Surrogate-model predictions

| Crystal | Functional | Remark | Work of separation [J/m^2] |
|---|---|---|---|
| Pnnm CuSe2(101) on Pa-3 PdSb2(110) | ML-estimated r²SCAN+rVV10 | - | 1.1 |
| cubic YNiBi(100)/cubic BaF2(110) stack | ML-estimated r²SCAN+rVV10 | - | 0.72 |
| TiSi2(001) [Fddd]/cubic Pt(100) stack | ML-estimated r²SCAN+rVV10 | - | 5.11 |
| cubic ZrRh3(110)/tetragonal Nb3B2(110) stack | ML-estimated r²SCAN+rVV10 | - | 5.05 |
| monoclinic Pt5Se4(001)/hexagonal GaS(0001) stack | ML-estimated r²SCAN+rVV10 | this method failed a lab check: work of separation | 0.34 |
| orthorhombic ZnO2H2(001)/rhombohedral Ga7Te10(01-12) stack | ML-estimated r²SCAN+rVV10 | - | 0.68 |
| tetragonal Sn(100)/orthorhombic As2SO6(001) stack | ML-estimated r²SCAN+rVV10 | this method failed a lab check: work of separation | 0.28 |
| cubic VN(100)/rhombohedral Ba3Nb2O8(01-12) stack | ML-estimated r²SCAN+rVV10 | this method failed a lab check: work of separation | 0.65 |